Estimated by a model fitted to DFT

1. palladium (110) (Fm-3m) on top of SrP (10-10) (P-62m): ML-predicted r2SCAN+rVV10 (remark: this method failed a lab check: work of separation) work of separation 2.85 J/m²
2. Ti2InN (0001) (P6_3/mmc) on top of BaMg2Sb2 (0001) (P-3m1): ML-predicted r2SCAN+rVV10 (remark: this method failed a lab check: work of separation) work of separation 2.17 J/m²
3. YRh2 (100) (Fd-3m) on top of yttrium phosphide (100) (Fm-3m): ML-predicted r2SCAN+rVV10 work of separation 2.14 J/m²
4. vanadium (110) (Im-3m) on top of zirconium diboride (0001) (P6/mmm): ML-predicted r2SCAN+rVV10 work of separation 6.69 J/m²
5. P6/mmm TiB2(10-11) on Fdd2 Au2O3(100): ML-predicted r2SCAN+rVV10 (remark: this method failed a lab check: work of separation) work of separation 4.34 J/m²
6. potassium (111) (Im-3m) on top of platinum (110) (Fm-3m): ML-predicted r2SCAN+rVV10 work of separation 2.06 J/m²
7. thulium (10-10) (P6_3/mmc) on top of PtSn (10-10) (P6_3/mmc): ML-predicted r2SCAN+rVV10 work of separation 3.34 J/m²
8. tungsten monoboride (112) (α-MoB structure) with a thallium (0001) overlayer: ML-predicted r2SCAN+rVV10 (remark: this method has passed no lab check, and failed one on pairs that react) work of separation 1.49 J/m²
9. R-3m NaInS2(10-14) on R-3m NaYS2(10-14): ML-predicted r2SCAN+rVV10 work of separation 1.14 J/m²
10. PdCoO2 (0001) (R-3m) on top of aluminum antimonide (111)B (F-43m): ML-predicted r2SCAN+rVV10 (remark: this method failed a lab check: work of separation) work of separation 3.93 J/m²
11. PtTe (0001) (R-3m) on top of nickel subsulfide (10-11) (R32): ML-predicted r2SCAN+rVV10 work of separation 0.82 J/m²
12. CuPd(110) on NbC(110) (rock salt structure): ML-predicted r2SCAN+rVV10 (remark: this method has passed no lab check, and failed one on pairs that react) work of separation 3.68 J/m²